Estimates, from a fitted model

For each compound: ML-estimated melting point [kelvins]; ML-estimated thermal conductivity [W/(cm K)]; ML-estimated Knoop hardness [GPa]; ML-estimated heat of formation [eV/atom]
K₄Ho₂Cr₂O₁₁ is 1300 0.0200 3.48 -2.5
TeBr₂ is 490 0.0097 0.75 -0.32
SrLi₂Mg(PO₄)₂ is 1500 0.0249 5.3 -3.0
LaGa3I12 is 610 0.0053 0.90 -0.9
BaAgBS₃ is 1100 0.0074 2.15 -1.1
K₃ReSb₂O₁₀ is 1200 0.0165 3.60 -1.9
NaTe2 (I-42d) is 660 0.0081 0.84 -0.50
NbAg (#221) is 1600 0.424 2.10 0.15